Estimates, from a fitted model

For each compound: ML-estimated work function [electron volts]; ML-estimated isotropic shear modulus [GPa]; ML-estimated bulk modulus K [GPa]; ML-estimated Youngs modulus [GPa]
SrH0.3BrF0.7 4.23, 22.1, 42, 54
InAg3O3 5.04, 18.4, 100, 50
Bi2SnS4 5.31, 21.7, 40, 52
Ag3CdRbC6N6 4.64, 7.2, 19, 19.0
Pd2LiAs2 4.29, 23.4, 100, 66
Pd4Fe2Ti 4.67, 74, 180, 201
CaSe2 3.90, 26.3, 51, 66
SnAlTe 4.80, 16.4, 29, 41.3
Fe2RbP2 1.36, 35.1, 49, 87
Cu0.5Zn0.5Bi2O4 5.41, 32.5, 71, 86
Zn0.27Cd0.73Se 4.90, 18.3, 55, 50.1
GaIBr6 (#4) 5.44, 5.2, 9, 13.6
LaB5.7C0.0287N0.0003 2.85, 127, 180, 302
Mn2Co 4.37, 83, 130, 210
PdNiO2 5.28, 61, 180, 158
SeMn5 4.10, 50, 90, 128